Approximate values: calculated results with some random noise added.

The approximate HSE06 + spin-orbit coupling data give the electron barrier from the first layer into the second for the InAsP (31.25% P)/InGaAs (93.75% In) heterojunction, (110) orientation, at the in-plane lattice constant of InAs$_{0.6875}$P$_{0.3125}$ as -0.04 eV.
The approximate HSE06 metastable transition level above valence band (+2/+1) for an Y substitutional on Sn complexed with a F substitutional on O ($\mathrm{Y_{Sn}}$–$\mathrm{F_{O}}$) in α-SnO (remark: F_O–Y_Sn(+2) has rearranged away from the named sites) is 0.59 eV.
With the approximate r²SCAN functional, the lowest energy found relative to the nearest pair (charge -4, 4.5 Å apart) for Be on Ga's site next to a vacancy of Ga in wurtzite GaN (P63mc) (remark: Be_Ga–v_Ga(-4) may not be converged; Be_Ga–v_Ga can rearrange into a lower defect) works out to -0.46 eV.
When Sn in place of Ge or Si at the interface of Si0.75Ge0.25 on Si(110) (1.19×10¹⁴ per cm²) (remark: the alloy is an ordered stand-in) is treated with approximate HSE06, the energy relative to the main interface site (in place of Si, in the interior of Si) is about 0.0 eV.
